Predictions of a model fitted to DFT for known or invented materials (not simulated directly):

With ML-r²SCAN with HSE06 band edges, we obtain for the H_i defect in monoclinic RhSb2 (space group P2_1/c) (remark: further charges may be stable) an E(+/0) - E_VBM of 0.16 eV.
Calculations on the Al0.0625Ga0.9375As0.5625Sb0.4375/In0.125Al0.5625Ga0.3125As0.375Sb0.625 interface (substrate: InP(001)) with ML-HSE06+SOC (remark: this method failed a lab check) yield a ΔEv (Al0.0625Ga0.9375As0.5625Sb0.4375 relative to In0.125Al0.5625Ga0.3125As0.375Sb0.625) of 0.01 eV.
With ML-r2SCAN, we obtain for V3Si/GaAs(110) an interface energy per unit area of 1.00 J m⁻².
Calculations on triclinic Nb6In10Pt5Rh3 (space group P1) with ML-r2SCAN yield a formation enthalpy of -0.46 eV/atom.
With ML-r²SCAN+rVV10, we obtain for the (110) surface plane of tetragonal Ga2TeS2 (space group I4_1md) an ionization energy of 5.75 eV.
Calculations on F on O's site in In3PO4 (space group P63) (in the growth that favours it most) with ML-r²SCAN with HSE06 band edges (remark: further charges may be stable) yield a defect formation energy with EF halfway between the VBM and CBM of 1.11 eV.
Calculations on orthorhombic MnSn2Te6 (space group Pbcn) with ML-r²SCAN+U yield a formation enthalpy of -0.24 eV/atom.
With ML-r2SCAN, we obtain for rhombohedral Ca6Dy3KrF23 (space group R3) an ε_inf of 2.42.
Calculations on double-layer Zr2AsS2 with ML-r²SCAN+rVV10 (remark: this method failed a lab check) yield a work of separation of 0.330 J m⁻².
With ML-r2SCAN, we obtain for Sb-doped Cu at 400 K a GB segregation free energy of -0.75 eV.
With ML-r²SCAN+rVV10, we obtain for tetragonal Y5Hf3Sb3N6 (space group I4/mmm) a Drude plasma energy ħΩ_p of 1.62 eV.
With ML-r2SCAN, we obtain for H-doped Al at 800 K a GB segregation free energy of -0.18 eV.
With ML-r2SCAN, we obtain for the (010) surface plane of monoclinic Al14Ga2Hg3Te4As12S3 (space group Cm) an ionization energy of 5.34 eV.
With ML-DD-RSH-CAM, we obtain for the C_Sb defect in cubic Ca2AuSb (space group Fm-3m) (remark: further charges may be stable) an E(+/0) - E_VBM of 0.01 eV.
Calculations on Zr3Ga/amorphous ZrO2 with ML-r2SCAN (remark: a learned potential made the glass) yield an unrelaxed work of separation of 3.79 J m⁻².
With ML-r²SCAN with hybrid band edges, we obtain for amorphous AlYO3 on an InGaP2 substrate (remark: a learned potential made the glass; this method failed a lab check) a conduction band discontinuity (barrier for electrons) of 2.04 eV.
With ML-r²SCAN+U, we obtain for FeV5(PO4)6 (space group P1) (remark: without LO-TO splitting) a highest Γ-point phonon frequency of 1188 cm-1.
Calculations on orthorhombic ScZr2Co (space group Pnma) with ML-r2SCAN yield a Drude plasma energy ħΩ_p of 1.77 eV.
Calculations on the (10-14) surface plane of rhombohedral BaAl2O(BO3)2 (space group R32) (from the bulk band edges) with ML-r2SCAN yield an ionization energy of 6.70 eV.
With ML-r2SCAN, we obtain for tetragonal ScPd9Ag2 (space group P4/mmm) a shear elastic modulus of 46.1 GPa.
With ML-r2SCAN, we obtain for the (100) surface of Cu2YS4 (space group C2/c) a surface energy σ of 0.50 J m⁻².
With an ML model of the study of a defect (r²SCAN+rVV10, against HSE06's band edges), we obtain for P on S's site in HgBeS2 (space group P-4m2) (remark: further charges may be stable) a mid-gap defect formation energy in the most favourable chemical-potential limit of 1.24 eV.
Calculations on KCuGeS3 (space group P2221) with ML-r2SCAN yield a K0 of 33.8 GPa.
With ML-r2SCAN, we obtain for NiPt3Si4 (space group P21/m) a formation enthalpy of -0.62 eV/atom.